Crystal	Symmetry	Functional	Birefringence at 589 nm
Ti6Nb6V6Cr3O34	P21	ML-r²SCAN+U shifted to the HSE06 gap	0.5
SrSe3	Pc	ML-r²SCAN+rVV10 shifted to the HSE06 gap	1.1
NaZnInF6	P-31c	ML-r²SCAN shifted to the HSE06 gap	0.03
Cs3AsI4Br2	C2	ML-r²SCAN+rVV10 shifted to the HSE06 gap	0.24
CdTi2WO8	C2/m	ML-r²SCAN shifted to the HSE06 gap	0.21
C16H23NO8	P1	ML-r²SCAN+rVV10 shifted to the HSE06 gap	0.15
MgCa3F8	Pbam	ML-r²SCAN shifted to the HSE06 gap	0.008
Na3LaCl6	P21/c	ML-r²SCAN+rVV10 shifted to the HSE06 gap	0.011
ordered Ba0.8Sr0.2Br2	I4/m	ML-r²SCAN+rVV10 shifted to the HSE06 gap	0.0010
CuGaO	C2/m	ML-r²SCAN+U shifted to the HSE06 gap	0.8
NaNpV2O8	C2/m	ML-r²SCAN shifted to the HSE06 gap	0.10
SrZn2F8	I-4	ML-r²SCAN shifted to the HSE06 gap	0.9
C12H14N2O3S3	P-1	ML-r²SCAN+rVV10 shifted to the HSE06 gap	0.5
V2Cl7	C2/c	ML-r²SCAN+U shifted to the HSE06 gap	0.4
BaY2GeO5	P4/mbm	ML-r²SCAN shifted to the HSE06 gap	0.05
Ca2(SeO4)(OH)2	Pbam	ML-r²SCAN shifted to the HSE06 gap	0.021
BaDy2Sc2ReMo2O15	P312	ML-r²SCAN shifted to the HSE06 gap	0.3
Na2PtOSe	Imm2	ML-r²SCAN+rVV10 shifted to the HSE06 gap	0.8
Ba2CaBi2	P-3m1	ML-r²SCAN shifted to the HSE06 gap + SOC	0.19
C12H24INaO6	R-3	ML-r²SCAN+rVV10 shifted to the HSE06 gap	0.012
Rb5Zr2Nb5O9F20	I4cm	ML-r²SCAN shifted to the HSE06 gap	0.15
zinc diazide	P21/c	ML-r²SCAN+rVV10 shifted to the HSE06 gap	0.6
K2MgBe2VF10	Cc	ML-r²SCAN shifted to the HSE06 gap	0.005
Cs2K3Na3Pb2S8	P-1	ML-r²SCAN shifted to the HSE06 gap	0.10
SrZnF4	Pnma	ML-r²SCAN shifted to the HSE06 gap	0.012
Sr2GeCN4	P21/c	ML-r²SCAN+rVV10 shifted to the HSE06 gap	0.19
CsRb2BAs2	C2/c	ML-r²SCAN+rVV10 shifted to the HSE06 gap	1.0
KSrCl3	R-3	ML-r²SCAN+rVV10 shifted to the HSE06 gap	0.008
NaAgPb2F6	R3	ML-r²SCAN shifted to the HSE06 gap + SOC	0.024
Co3(BO3)(SbO4)	Cm	ML-r²SCAN+U shifted to the HSE06 gap	0.05
La2AcCrO6	R-3	ML-r²SCAN+U shifted to the HSE06 gap	0.06
C10H15Cl3O5	P21	ML-r²SCAN+rVV10 shifted to the HSE06 gap	0.05